Estimates, from a fitted model

Columns: ML-estimated highest optical phonon frequency [cm⁻¹]; ML-estimated formation enthalpy [eV/atom]; ML-estimated fusion temperature [K]
NiAg12SnH24C6N6: 2800, 0.04, 570
Pt16V9Al2K3: 330, -0.51, 1725
VLiCs2Se4: 450, -1.18, 1002
CsSNO: 1500, -0.86, 560
Mn2SrO6: 700, -2.10, 1537
WSrO3: 660, -2.58, 2102
Sr2Ba2Sb2O: 260, -1.74, 1622
Pb0.97Sn0.03: 80, -0.03, 551
CoGaHo2O6: 700, -2.89, 2028
CrPSe4: 490, -0.40, 1007
WNiSr2S6: 440, -1.29, 1424
CeTeBr: 170, -1.95, 1520
Ni2CuHf: 240, -0.42, 1521
CeOBr: 410, -3.29, 1798
CuSnS2: 340, -0.46, 920
MgZr4N5I3: 740, -1.59, 1840
Ba2ZnCrO6: 800, -2.45, 1498
LiKSeO4 (P6_3): 940, -1.66, 911
Ag4Cu3Nb: 220, 0.09, 1146
Bi2As3O9: 880, -1.40, 1031
Na2Mg(SO4)2: 1200, -2.14, 1028
Co3Rb2S4: 410, -0.86, 1306
K0.11H0.15Mn0.8Fe0.2O2.05: 990, -1.87, 1408
TlTeF: 250, -1.12, 666
BiNa3S3: 300, -0.98, 987
SnY3Li11O12: 700, -2.61, 1654
K2CuO2: 610, -1.29, 1146
InLa3N4: 560, -1.25, 1893
Ba2CsAsO5: 840, -2.54, 1663
CdTl2GeS4: 390, -0.52, 935
Rb2GeCl6: 340, -1.66, 734
HgMg3S4: 380, -1.30, 1527